Estimates for ideal, clean interfaces

Q: What does ML-predicted r2SCAN+rVV10 give for a film of fcc Pd (111) on orthorhombic SiS<sub>2</sub> (100) (remark: this method failed a lab check: work of separation)?
A: The work of separation is 1.33 J/m².

Q: What does ML-predicted r2SCAN+rVV10 give for a film of orthorhombic Nb<sub>2</sub>B<sub>3</sub> (010) on wurtz-stannite Cu<sub>2</sub>ZnSiS<sub>4</sub> (110) (remark: this method failed a lab check: work of separation)?
A: The work of separation is 2.02 J/m².

Task: estimate the ML-predicted r2SCAN+rVV10 result for Cmcm YGe3(001) on R3c BaB2O4(11-20) (remark: this method failed a lab check: work of separation).
Answer: work of separation 0.94 J/m²

Q: What does ML-predicted r2SCAN+rVV10 give for a film of orthorhombic CaCl<sub>2</sub> (100) on trigonal SrZn<sub>2</sub>As<sub>2</sub> (10-11)?
A: The work of separation is 0.33 J/m².

Q: What does ML-predicted r2SCAN+rVV10 give for Al (111) on LaAlO<sub>3</sub> (10−10) (remark: this method failed a lab check: a work of adhesion's change between two substrates)?
A: The work of separation is 1.05 J/m².

Q: What does ML-predicted r2SCAN+rVV10 give for I4/mcm W2B(101) on P-3m1 Ni2In3(0001)?
A: The work of separation is 3.02 J/m².

Task: estimate the ML-predicted r2SCAN+rVV10 result for a film of bcc V (100) on cubic NbRuSb (100) (remark: this method failed a lab check: work of separation).
Answer: work of separation 3.41 J/m²

Task: estimate the ML-predicted r2SCAN+rVV10 result for Pbam Ru5Si3(010) on Amm2 BaTiO3(100) (remark: this method failed a lab check: work of separation).
Answer: work of separation 1.97 J/m²

Q: What does ML-predicted r2SCAN+rVV10 give for a film of tetragonal MoSi<sub>2</sub> (101) on L21 Co<sub>2</sub>FeAl (100)?
A: The work of separation is 4.45 J/m².

Q: What does ML-predicted r2SCAN+rVV10 give for a film of tetragonal Pd<sub>4</sub>Se (110) on monoclinic CoGe (001)?
A: The work of separation is 3.69 J/m².

Task: estimate the ML-predicted r2SCAN+rVV10 result for a film of hexagonal Zr (0001) on cubic DyH<sub>2</sub> (111).
Answer: work of separation 2.18 J/m²

Task: estimate the ML-predicted r2SCAN+rVV10 result for a film of cubic LaRu<sub>2</sub> (100) on tetragonal Sr<sub>4</sub>As<sub>2</sub>O (001) (remark: this method failed a lab check: work of separation).
Answer: work of separation 1.43 J/m²

Q: What does ML-predicted r2SCAN+rVV10 give for a film of orthorhombic AlGaN<sub>2</sub> (100) [wurtzite (11-20)] on cubic MgS (100)?
A: The work of separation is 2.39 J/m².

Task: estimate the ML-predicted r2SCAN+rVV10 result for V(110) on CaO(001) (rock salt structure) (remark: this method failed a lab check: a work of adhesion's change between two substrates).
Answer: work of separation 1.22 J/m²

Q: What does ML-predicted r2SCAN+rVV10 give for P6/mmm ScB2(11-20) on Pm-3n V3Ge(100)?
A: The work of separation is 3.91 J/m².

Q: What does ML-predicted r2SCAN+rVV10 give for a film of orthorhombic Zr<sub>2</sub>Se (100) on cubic Fe<sub>4</sub>N (100)?
A: The work of separation is 3.19 J/m².

Q: What does ML-predicted r2SCAN+rVV10 give for a film of CsCl-type SmRh (110) on hexagonal TaSi<sub>2</sub> (0001)?
A: The work of separation is 3.34 J/m².

Q: What does ML-predicted r2SCAN+rVV10 give for a film of orthorhombic Au<sub>2</sub>O<sub>3</sub> (100) on rock-salt KF (100)?
A: The work of separation is 0.48 J/m².

Q: What does ML-predicted r2SCAN+rVV10 give for a film of fcc Cu (100) on tetragonal TaO<sub>2</sub> (110)?
A: The work of separation is 1.55 J/m².

Q: What does ML-predicted r2SCAN+rVV10 give for a film of hcp Os (0001) on perovskite KMgH<sub>3</sub> (110) (remark: this method failed a lab check: work of separation)?
A: The work of separation is 1.72 J/m².

Task: estimate the ML-predicted r2SCAN+rVV10 result for Cd (0001) on VC (110) (remark: this method has passed no lab check, and failed one on pairs that react).
Answer: work of separation 2.07 J/m²

Q: What does ML-predicted r2SCAN+rVV10 give for P42/mnm MoO2(001) on Fm-3m ZrO2(110) (remark: this method failed a lab check: work of separation)?
A: The work of separation is 1.61 J/m².

Q: What does ML-predicted r2SCAN+rVV10 give for Fd-3m YRh2(100) on R-3m Sb2Te3(0001) (remark: this method failed a lab check: work of separation)?
A: The work of separation is 2.27 J/m².

Q: What does ML-predicted r2SCAN+rVV10 give for Pm-3m Ba3SnO(100) on C2/c Y2MoO6(100) (remark: this method failed a lab check: work of separation)?
A: The work of separation is 1.75 J/m².